compound  space group  case  theory  remark  result
CoNiTe4 homobilayer  -  -  ML-r²SCAN+rVV10  this method failed a lab check  separation work 0.713 J/m^2
Bi2OS2(001) on a VS4(11-1) substrate  -  -  ML-r²SCAN+rVV10  this method failed a lab check  interface separation energy 0.30 J/m^2
interface of In0.375Al0.25Ga0.375As0.375Sb0.625 with GaSb on a (001) GaAs0.375Sb0.625 substrate  -  -  ML-HSE06 + spin-orbit coupling  this method failed a lab check  conduction band offset Ec(second layer) − Ec(first layer) 0.27 eV
orthorhombic La3CuSi2  #62  -  ML-DFT (r2SCAN)  -  estimated band gap Eg 0.00 eV
tetragonal BaRh2Zn2  #139  -  ML-DFT (r2SCAN)  -  formation energy per atom -0.36 eV atom⁻¹
tetragonal LaZnPO  #129  Ni_Zn center  ML-hybrid DFT (HSE06)  further charges may be stable  (−1/0) thermodynamic transition level above the valence band edge 0.69 eV
tetragonal Ti2AlCr2Co2Rh8O6  #115  -  ML-DFT (r2SCAN)  without LO-TO splitting  ω_max(Γ) 575 1/cm
CdO(100) with a Ti3AlC2(0001) overlayer  -  -  ML-r²SCAN+rVV10 with HSE06 band edges  this method failed a lab check  electron barrier height -1.07 eV
monoclinic Ti2Cr4Zn3Si3  #15  -  ML-DFT (r2SCAN)  -  unscreened plasma frequency 1.33 eV
hexagonal Sr2CaMg3Se6  #186  temperature: 300  ML-r²SCAN+rVV10  -  isotope-pure κph at T = 300 K, averaged over directions (BTE, r2SCAN) 3.00 W/mK
monoclinic SrGdNO5  #14  -  ML-DFT (r2SCAN)  -  effective mass of a hole (m*h) 4.3 m0
amorphous Si49Ga9S42  -  -  ML-r²SCAN+D3  a learned potential made the glass  formation energy per atom -0.37 eV atom⁻¹
rhombohedral Sb  #166  dilute Sn dopant  ML-r²SCAN+rVV10  -  solution enthalpy referenced to the pure solute element 0.05 eV
tetragonal Li4OAt2  #139  -  ML-r²SCAN+rVV10  -  effective mass of a hole (m*h) 1.23 m0
Bi2Te3  C2/m  Te on Bi's site  ML-r²SCAN+rVV10 with HSE06 band edges  further charges may be stable  (0/+1) thermodynamic transition level above the valence band edge 0.55 eV
tetragonal MgVRh  #129  -  ML-PBEsol + spin-orbit coupling  -  room-temperature resistivity 30.7 μΩ-cm
tetragonal VMn4C2  #87  (101) surface  ML-DFT (r2SCAN)  -  surface energy γ 2.04 J/m^2
Be15Zn9Cd6Se20S10  Pnna  -  ML-DFT (r2SCAN)  -  electron band mass 0.274 m0
tetragonal ScTi4Cr5  #123  -  ML-DFT (r2SCAN)  -  shear modulus 41.1 GPa
monoclinic Sr2NiSi  #11  (10-1) surface  ML-DFT (r2SCAN)  -  electron work function 2.25 eV
tetragonal FeSn4  #123  (001) surface  ML-RPBE  -  RPBE adsorption energy of CO -0.38 eV
tetragonal Hf9Lu3N2  #123  -  ML-r²SCAN+rVV10  -  K0 113 GPa
orthorhombic Mg2Mn3Ni4SnAu  #38  -  ML-DFT (r2SCAN)  -  K0 116 GPa
rhombohedral LiTeO2Cl  #155  -  ML-r²SCAN+rVV10  -  estimated band gap Eg 3.66 eV